{"formula": "Mo(Sn) alloy at 600 K", "xc": "ML-r2SCAN", "Gibbs energy of GB segregation [eV]": -0.9}
{"formula": "monoclinic K₃SiTe₃", "sg": "C2/m", "xc": "ML-HSE06", "estimated band gap [eV]": 2.6}
{"formula": "Rh(110)–ML GaTe interface", "xc": "ML-r2SCAN+rVV10 with HSE06 band edges", "remark": "this method failed a lab check", "n-type Schottky barrier [eV]": 0.9}
{"formula": "hexagonal Ba₃BO₃As", "sg": "P6₃/mmc", "case": "Zn_As defect", "xc": "ML-HSE06", "remark": "further charges may be stable", "(+1/0) thermodynamic transition level above the valence band edge [eV]": 1.2}
{"formula": "amorphous Ge21As16Si15Se48", "xc": "ML-HSE06", "remark": "a learned potential made the glass", "estimated E_g excluding tail states [eV]": 2.1}
{"formula": "orthorhombic BiAl₂Sb", "sg": "Pna2₁", "xc": "ML-r2SCAN+rVV10", "ΔE_f [eV/atom]": -0.1}
{"formula": "orthorhombic SnRh₃Sc₄", "sg": "Amm2", "xc": "ML-r2SCAN", "room-temperature resistivity [μΩ·cm]": 42}
{"formula": "tetragonal CdLiCsSe₂", "sg": "I4̄m2", "xc": "ML-r2SCAN+rVV10", "conduction-band effective mass [m₀]": 0.23}
{"formula": "(001) monoclinic CdCs₄AsP surface", "sg": "P2₁/m", "xc": "ML-r2SCAN", "E_vac − E_VBM [eV]": 1.8}
{"formula": "MgZnSn2As4", "sg": "I-4", "case": "Al on Zn's site, in the growth that favours it most", "xc": "ML-r2SCAN+rVV10 with HSE06 band edges", "remark": "further charges may be stable", "ΔH_f (E_F = E_VBM + E_g/2) [eV]": 0.0}
{"formula": "hexagonal niobium gallium carbide", "sg": "P6₃/mmc", "xc": "ML-r2SCAN, from the Fermi surface", "average plasma frequency [eV]": 4.6}
{"formula": "(101̄0) hexagonal SnPt₂Si₂ surface", "sg": "P6₃/mmc", "xc": "ML-r2SCAN", "specific surface energy [J m⁻²]": 1.1}